Rough figures, taken from calculations and perturbed at random.

Density functional theory with approximate r²SCAN puts the lowest obtained energy ΔE_min at 5.67 Å defect spacing and charge -4, measured from the closest-pair configuration for a zinc divacancy in zinc-blende SeZn (remark: v_Zn–v_Zn can rearrange into a lower defect) at about -0.7 eV.
The entry for a Se atom occupying a S lattice site adjacent to a Re atom occupying a Mo lattice site in 2H-MoS₂ (P6₃/mmc) records the approximate r²SCAN lowest obtained energy ΔE_min at 5.08 Å defect spacing and charge +1, measured from the closest-pair configuration as about 0.04 eV.
At the approximate r²SCAN level, the lowest obtained energy ΔE_min at 3.85 Å defect spacing and charge -2, measured from the closest-pair configuration for B on a lattice site adjacent to Al on a lattice site in diamond cubic Si (Fd-3m) is 0.11 eV.
What does approximate r²SCAN give for the lowest obtained energy ΔE_min at 4.54 Å defect spacing and charge -2, measured from the closest-pair configuration of an Y atom occupying a Hf lattice site adjacent to a N atom occupying an O lattice site in HfO₄Zr (Pc, an ordered alloy)? about 0.13 eV.
Estimated lowest obtained energy ΔE_min at 3.56 Å defect spacing and charge +3, measured from the closest-pair configuration for S on a lattice site adjacent to As on a lattice site in C (Fd-3m) (remark: As_C–S_C(+3) may not be converged) (approximate r²SCAN): -2.12 eV.
Approximate r²SCAN puts the lowest obtained energy ΔE_min at 3.78 Å defect spacing and charge 0, measured from the closest-pair configuration for a N atom occupying an O lattice site adjacent to a F atom occupying an O lattice site in anatase O₂Ti at about -0.22 eV.
The short answer is that the approximate r²SCAN lowest obtained energy ΔE_min at 4.56 Å defect spacing and charge -2, measured from the closest-pair configuration for an Y atom occupying a Zr lattice site adjacent to a Sc atom occupying a Zr lattice site in baddeleyite (O₂Zr) is -0.19 eV.
The lowest obtained energy ΔE_min at 5.45 Å defect spacing and charge -2, measured from the closest-pair configuration for a Zn atom occupying a Ga lattice site adjacent to a Mg atom occupying a Ga lattice site in zinc-blende GaP, according to approximate r²SCAN, is -0.1 eV.
